Machine-learning estimates, not calculations

At the ML-predicted HSE06 level, the first-neighbour pair formed by Lu at a site normally held by Hf and the Lu_Hf substitutional defect in ferroelectric orthorhombic HfO2 shows an equilibrium binding energy at the conduction band's bottom of -0.15 eV.